Properties predicted by machine learning for known or invented materials (not first-principles results):

Task: estimate the ML-r2SCAN+rVV10 result for Mg2Bi2S2Te3 (C2/m) (at 300 K).
Answer: heat capacity weighted anharmonic linewidth percent of frequency 4.59

Q: What does ML-r²SCAN give for Hf₇O₂₄Si₂Y₄ (Pmm2, #25) (temp. 300 K)?
A: The heat capacity weighted anharmonic linewidth percent of frequency is 4.04.

Q: What does ML-r2SCAN+rVV10 give for BiClI₂ (C2/m, #12) (temp. 300 K)?
A: The heat capacity weighted anharmonic linewidth percent of frequency is 5.19.

Task: estimate the ML-r²SCAN result for CuLi₂O₇V₂ (C2/c, #15) (temp. 300 K).
Answer: heat capacity weighted anharmonic linewidth percent of frequency 4.43

Q: What does ML-r²SCAN give for F₇KTl₂ (Cmmm, #65) (temp. 300 K)?
A: The heat capacity weighted anharmonic linewidth percent of frequency is 7.90.

Task: estimate the ML-r²SCAN result for BaBi₂Ga₂O₇ (C2, #5) (temp. 300 K).
Answer: heat capacity weighted anharmonic linewidth percent of frequency 3.50

Task: estimate the ML-r²SCAN result for O₆Sr₂TaYb (P2₁/c, #14) (temp. 300 K).
Answer: heat capacity weighted anharmonic linewidth percent of frequency 2.69

Q: What does ML-r2SCAN+rVV10 give for Al₃AsSe₃ (Cm, #8) (temp. 300 K)?
A: The heat capacity weighted anharmonic linewidth percent of frequency is 0.64.

Task: estimate the ML-r²SCAN result for Ba₂O₆Sc₂Sr (I4/mmm, #139) (temp. 300 K).
Answer: heat capacity weighted anharmonic linewidth percent of frequency 2.94

Q: What does ML-r²SCAN give for F₈ScTa (P2₁, #4) (temp. 300 K)?
A: The heat capacity weighted anharmonic linewidth percent of frequency is 5.15.

Task: estimate the ML-r²SCAN result for CdSnAs2 (I-42d) (at 300 K).
Answer: heat capacity weighted anharmonic linewidth percent of frequency 1.48

Q: What does ML-r²SCAN give for LiO₈Ta₃ (Cm, #8) (temp. 300 K)?
A: The heat capacity weighted anharmonic linewidth percent of frequency is 4.05.

Q: What does ML-r2SCAN+U give for BaZnMnF6 (P312) (at 300 K)?
A: The heat capacity weighted anharmonic linewidth percent of frequency is 5.49.

Q: What does ML-r2SCAN+rVV10 give for MnS3 (P-1) (at 300 K)?
A: The heat capacity weighted anharmonic linewidth percent of frequency is 1.03.

Q: What does ML-r²SCAN give for NiRuSn₂Ta₂ (I-42d, #122) (temp. 300 K)?
A: The heat capacity weighted anharmonic linewidth percent of frequency is 0.51.

Q: What does ML-r2SCAN+rVV10 give for Cl₅Cs₂Pr (Pnma, #62) (temp. 300 K)?
A: The heat capacity weighted anharmonic linewidth percent of frequency is 5.25.

Q: What does ML-r2SCAN+U give for Ag₃O₁₂Ra₄Sc (R-3m, #166) (temp. 300 K)?
A: The heat capacity weighted anharmonic linewidth percent of frequency is 3.08.

Task: estimate the ML-r2SCAN+rVV10 result for Ca₃Te₄Zn (P-43m, #215) (temp. 300 K).
Answer: heat capacity weighted anharmonic linewidth percent of frequency 2.63

Q: What does ML-r2SCAN+rVV10 give for Br₅Ca₃I (Cmmm, #65) (temp. 300 K)?
A: The heat capacity weighted anharmonic linewidth percent of frequency is 2.84.

Task: estimate the ML-r²SCAN result for CoInLa₃Se₇ (P6₃, #173) (temp. 300 K).
Answer: heat capacity weighted anharmonic linewidth percent of frequency 3.35

Q: What does ML-r2SCAN+rVV10 give for Al₂In₂S₅Se₅Sr₄ (I222, #23) (temp. 300 K)?
A: The heat capacity weighted anharmonic linewidth percent of frequency is 3.51.

Q: What does ML-r²SCAN give for NaO₈Ta₃ (C2/c, #15) (temp. 300 K)?
A: The heat capacity weighted anharmonic linewidth percent of frequency is 2.77.

Task: estimate the ML-r2SCAN+rVV10 result for CdSSnTe (R3m, #160) (temp. 300 K).
Answer: heat capacity weighted anharmonic linewidth percent of frequency 4.42

Task: estimate the ML-r²SCAN result for Cu₃Ga₃Sb₆Y (Pa-3, #205) (temp. 300 K).
Answer: heat capacity weighted anharmonic linewidth percent of frequency 3.14

Q: What does ML-r²SCAN give for BKLi₂S₃ (Pnma, #62) (temp. 300 K)?
A: The heat capacity weighted anharmonic linewidth percent of frequency is 7.26.

Q: What does ML-r²SCAN give for C₁₂H₁₆N₃O₂ (C2/c, #15) (temp. 300 K)?
A: The heat capacity weighted anharmonic linewidth percent of frequency is 4.27.

Q: What does ML-r2SCAN+U give for Mn₂O₆W (P-1, #2) (temp. 300 K)?
A: The heat capacity weighted anharmonic linewidth percent of frequency is 1.92.

Q: What does ML-r2SCAN+rVV10 give for K2Rb2Ag4Br7F (I222) (at 300 K)?
A: The heat capacity weighted anharmonic linewidth percent of frequency is 7.90.

Task: estimate the ML-r²SCAN result for GdLaO₄ (C2/c, #15) (temp. 300 K).
Answer: heat capacity weighted anharmonic linewidth percent of frequency 2.52

Task: estimate the ML-r²SCAN result for Co₂ScTe₂V (Pmn2₁, #31) (temp. 300 K).
Answer: heat capacity weighted anharmonic linewidth percent of frequency 0.78

Task: estimate the ML-r2SCAN+U result for Ag₅Co₃F₁₄Y (P312, #149) (temp. 300 K).
Answer: heat capacity weighted anharmonic linewidth percent of frequency 7.90

Task: estimate the ML-r2SCAN+rVV10 result for Ca₆N₂Te₃ (I4/mmm, #139) (temp. 300 K).
Answer: heat capacity weighted anharmonic linewidth percent of frequency 2.23